The numbers that follow are not calculations or measurements: all are machine-learned estimates of what the specified method would give. Some random noise has been added.

According to ML-predicted DFT-HSE06, the E_bind (neutral pair from neutral constituents, energy released on pairing) for the Si(O)-Co(i) complex in cubic scandium(III) oxide (Ia-3) equals about 4.68 eV.
Modelling the defect in diamond-cubic Ge (Fd-3m) made by adding interstitial Cu to a vacancy decorated with one Be on adjacent substitutional sites with ML-predicted DFT-HSE06, one finds that the interstitial detachment energy (cost of moving the added interstitial far from the cluster, all species neutral) is 3.2 eV.
According to ML-predicted DFT-HSE06, the association energy (neutral defects, positive if bound) for a vacancy of Si next to Ta on Hf's site in HfSiO4 (I41/amd) equals 3.88 eV.
With the ML-predicted DFT-HSE06 functional, the pair binding energy for neutral defects (positive means attraction) for a pair made of the scandium interstitial and the nickel interstitial in rutile titanium(IV) oxide works out to -0.7 eV.
The table lists the ML-predicted DFT-r2SCAN best-site segregation energy (interface minus semiconductor interior) for a single H interstitial at the interface that SiGe(110) forms with Pd (remark: an idealized interface) as -0.94 eV.
Applied to C on Zn's site next to Mo on Zn's site in zinc-blende ZnS (F-43m), ML-predicted DFT-HSE06 gives the binding energy (positive if they attract) (between neutral defects) as 1.8 eV.
The ML-predicted r²SCAN+rVV10 separation energy per unit area (after relaxation, impurity kept on the side that minimizes the energy) for an interface holding 4.5e14 atoms/cm² of Ti between RuAl(110) and Sr-terminated SrZrO3(101) (remark: this method failed a lab check: a work of adhesion's change between two substrates) is 1.95 J m⁻².
For a system consisting of the Ru(0001)/B-terminated VB2(0001) interface with 9.3e14 atoms/cm² of Cl (remark: this method has passed no lab check, and failed one on pairs that react), the ML-predicted r²SCAN+rVV10 work of separation is 0.46 J m⁻².
For the relaxed separation work for a film of Ru(0001) on ε-TaN-type TaN(11-20) with C at 0.53 monolayer coverage at the interface (remark: not checked against measurements), the ML-predicted DFT-r2SCAN value is about 2.2 J m⁻².
If ML-predicted DFT-r2SCAN is used for an interface between WB2 (relaxed from COD 1510852) and Si(111) containing the S_Si substitutional defect (remark: an idealized interface), the resulting interface segregation energy is -2.56 eV.
The ML-predicted DFT-r2SCAN value of the segregation energy (negative when the best interface site is more stable than a site inside the semiconductor) for one N atom in place of a host Si atom at the interface of NbGe2 on Si(110) (remark: an idealized interface) is -2.48 eV.
